formula & symmetry & case & method & remark & result \\
\hline
InPd4Pt7 & P-1 & - & ML-DFT (r2SCAN) & - & compression modulus 222 GPa \\
AlO6TaZr & P321 & - & ML-DFT (r2SCAN) & - & low-frequency dielectric constant 27.4 \\
Ag3Na3P2 & R-3m & (0001) surface plane & ML-r2SCAN+D4 & - & specific surface energy 0.48 J/m2 \\
FNa2O3V & P21/c & - & ML-hybrid DFT (HSE06) & - & estimated bandgap energy 5.05 eV \\
AgDyO7Ta2 & I-4m2 & - & ML-DFT (r2SCAN) & without LO-TO splitting & maximum zone-center phonon frequency (no LO-TO splitting) 892 cm^-1 \\
GeMgO4Se4Tl2Zn2 & Pnma & - & ML-hybrid DFT (HSE06) & - & estimated bandgap energy 1.36 eV \\
melt-quenched amorphous Fe–W–B (70 at.% Fe, 2 at.% W and 28 at.% B) & - & - & ML-DFT (r2SCAN) & a learned potential made the glass; the modulus is about 15% above a fully relaxed glass's & tensile modulus 199 GPa \\
crystalline Ti3Al gate on Al2O3, interfacial oxygen 4.5 nm⁻² & - & - & ML-DFT (r2SCAN) & a learned potential made the glass & ideal work of separation with unrelaxed surfaces 2.74 J/m2 \\